ML estimates for real and hypothetical materials:

Within ML-HSE06, Ba11Hg2Sb4As2 (space group P-3m1) is found to have an estimated electronic band gap of 0.70 eV. Within ML-HSE06, VOF2 (space group C2) is found to have an estimated electronic band gap of 3.14 eV. Y2ZnAs2Se (space group P63mc) was studied in ML-HSE06, where its estimated electronic band gap equals 0.79 eV. LaSc2Mn2V4Si16 (space group P4mm) was studied in ML-HSE06, where its estimated electronic band gap equals 0.00 eV. Ca9ZrTi2O15 (space group P4/ncc) was studied in ML-DD-RSH-CAM with spin-orbit coupling, where its estimated electronic band gap equals 6.40 eV. AsSbS3 (space group Pnma) was studied in ML-GW (G0W0@r2SCAN), where its estimated electronic band gap equals 1.87 eV. V5Se2S6 (space group C2/m) was studied in ML-HSE06, where its estimated electronic band gap equals 0.21 eV. BaSr2TeO6 (space group C2/c) was studied in ML-HSE06, where its estimated electronic band gap equals 4.72 eV.